Properties predicted by machine learning for possibly hypothetical materials:

We ran an ML model of the study of a defect (r2SCAN, against HSE06's band edges) on a F interstitial defect (Fᵢ) in GeO (germanium monoxide) (space group P2₁2₁2₁, orthorhombic) (remark: further charges may be stable) and found that its defect formation enthalpy at mid-gap E_F under the growth conditions most favourable to the defect is 0.8 eV.
When a H interstitial defect (Hᵢ) in BaHf(BO₃)₂ (space group R3̄c, rhombohedral) (in the growth regime where the defect forms most readily) is calculated with ML-r2SCAN with HSE06 band edges (remark: further charges may be stable), the defect formation energy with E_F halfway between the VBM and CBM is 1.6 eV.
When Cd on Sr's site in Sr3CaO4 (space group Cmmm) (in the growth that favours it most) is calculated with ML-r2SCAN with HSE06 band edges (remark: further charges may be stable), the defect formation energy with E_F halfway between the VBM and CBM is 0.5 eV.
We ran ML-r2SCAN with HSE06 band edges on a Zr dopant on an Y site (Zr_Y) in YVO₄ (yttrium orthovanadate) (space group Cmcm, orthorhombic) (in the growth regime where the defect forms most readily) (remark: further charges may be stable) and found that its defect formation energy with E_F halfway between the VBM and CBM is -0.3 eV.
We ran ML-r2SCAN with HSE06 band edges on a Ga dopant on a vanadium site (Ga_V) in FeVO₂(SeO₃)₂ (space group P2₁/c, monoclinic) (in the growth regime where the defect forms most readily) (remark: further charges may be stable) and found that its defect formation energy with E_F halfway between the VBM and CBM is 2.4 eV.
We ran ML-r2SCAN+rVV10 with HSE06 band edges on Pd on Sb's site in FrKNaSb (space group P-3m1) (in the growth that favours it most) (remark: further charges may be stable) and found that its defect formation energy with E_F halfway between the VBM and CBM is 1.4 eV.
When a Co interstitial defect (Coᵢ) in PbSnI₆ (space group P3̄m1, trigonal) is calculated with an ML model of the study of a defect (r2SCAN+rVV10, against HSE06's band edges, with one trapped carrier's self-interaction removed) (remark: further charges may be stable), the defect formation enthalpy at mid-gap E_F under the growth conditions most favourable to the defect is 1.0 eV.
We ran an ML model of the study of a defect (r2SCAN+rVV10, against HSE06's band edges) on a Zn dopant on a Ga site (Zn_Ga) in Ag₂Ga₃AlO₆(OH)₂ (space group Pm, monoclinic) (remark: further charges may be stable) and found that its defect formation enthalpy at mid-gap E_F under the growth conditions most favourable to the defect is 0.4 eV.
When a F interstitial defect (Fᵢ) in SnGe₂O₆ (space group C2/c, monoclinic) is calculated with an ML model of the study of a defect (r2SCAN, against HSE06's band edges) (remark: further charges may be stable), the defect formation enthalpy at mid-gap E_F under the growth conditions most favourable to the defect is 2.1 eV.
We ran ML-r2SCAN with HSE06 band edges on a Cr dopant on an Al site (Cr_Al) in SrAl(BO₃)F₂ (space group P6̄2c, hexagonal) (in the growth regime where the defect forms most readily) (remark: further charges may be stable) and found that its defect formation energy with E_F halfway between the VBM and CBM is 0.6 eV.
When a P dopant on a S site (P_S) in Cd₁₆Be₃SnS₂₀ (space group I4̄, tetragonal) (in the growth regime where the defect forms most readily) is calculated with ML-r2SCAN+rVV10 with HSE06 band edges (remark: further charges may be stable), the defect formation energy with E_F halfway between the VBM and CBM is 0.9 eV.
When a H interstitial defect (Hᵢ) in alpha-cadmium diphosphide (in the growth regime where the defect forms most readily) is calculated with ML-r2SCAN with HSE06 band edges (remark: further charges may be stable), the defect formation energy with E_F halfway between the VBM and CBM is 1.6 eV.
When a Sc interstitial (Scᵢ) in ordered Sc₀.₇₅In₀.₂₅N (space group Cm, monoclinic) (in the growth regime where the defect forms most readily) is calculated with ML-r2SCAN with HSE06 band edges (remark: further charges may be stable), the defect formation energy with E_F halfway between the VBM and CBM is 4.1 eV.
When a Li dopant on a Mg site (Li_Mg) in Mg₃Te₂Se (space group Cc, monoclinic) (in the growth regime where the defect forms most readily) is calculated with ML-r2SCAN+rVV10 with HSE06 band edges (remark: further charges may be stable), the defect formation energy with E_F halfway between the VBM and CBM is 0.3 eV.
We ran ML-r2SCAN with HSE06 band edges on a Ga dopant on a B site (Ga_B) in tetragonal lithium metaborate (in the growth regime where the defect forms most readily) (remark: further charges may be stable) and found that its defect formation energy with E_F halfway between the VBM and CBM is 1.5 eV.
We ran ML-r2SCAN with HSE06 band edges on La on Sr's site in SrGeO3 (space group Pbca) (in the growth that favours it most) (remark: further charges may be stable) and found that its defect formation energy with E_F halfway between the VBM and CBM is -0.9 eV.
When Ca on Tb's site in Tb3CuSiSe7 (space group P63) (in the growth that favours it most) is calculated with ML-r2SCAN with HSE06 band edges (remark: further charges may be stable), the defect formation energy with E_F halfway between the VBM and CBM is 0.0 eV.
When a P dopant on a S site (P_S) in ordered ZnSe₀.₈₇₅S₀.₁₂₅ (space group F4̄3m, cubic) is calculated with an ML model of the study of a defect (r2SCAN, against HSE06's band edges) (remark: further charges may be stable), the defect formation enthalpy at mid-gap E_F under the growth conditions most favourable to the defect is 0.3 eV.
We ran ML-r2SCAN with HSE06 band edges on a Ge dopant on a N site (Ge_N) in MgSiN₂ (magnesium silicon nitride) (space group R3̄m, rhombohedral) (in the growth regime where the defect forms most readily) (remark: further charges may be stable) and found that its defect formation energy with E_F halfway between the VBM and CBM is 7.8 eV.
When a Cr dopant on a Pd site (Cr_Pd) in PdO₂ (palladium dioxide) (space group R3̄m, rhombohedral) (in the growth regime where the defect forms most readily) is calculated with ML-r2SCAN+rVV10 with HSE06 band edges (remark: further charges may be stable), the defect formation energy with E_F halfway between the VBM and CBM is 0.9 eV.
When a Ni dopant on a Ga site (Ni_Ga) in PdGa₂S₄ (space group P2/c, monoclinic) (in the growth regime where the defect forms most readily) is calculated with ML-r2SCAN with HSE06 band edges (remark: further charges may be stable), the defect formation energy with E_F halfway between the VBM and CBM is 0.5 eV.
When a K monovacancy (V_K) in K₁₀Sn₂SBr₄O₈ (space group P3̄m1, trigonal) is calculated with an ML model of the study of a defect (r2SCAN+rVV10, against HSE06's band edges) (remark: further charges may be stable), the defect formation enthalpy at mid-gap E_F under the growth conditions most favourable to the defect is 0.4 eV.
We ran ML-r2SCAN with HSE06 band edges on a Ga dopant on a Zr site (Ga_Zr) in CaZrS₃ (calcium zirconium sulfide) (space group Pnma, orthorhombic) (in the growth regime where the defect forms most readily) (remark: further charges may be stable) and found that its defect formation energy with E_F halfway between the VBM and CBM is 1.2 eV.
When a H interstitial defect (Hᵢ) in Ba₂LaTaO₆ (space group I4/m, tetragonal) is calculated with an ML model of the study of a defect (r2SCAN, against HSE06's band edges) (remark: further charges may be stable), the defect formation enthalpy at mid-gap E_F under the growth conditions most favourable to the defect is 0.8 eV.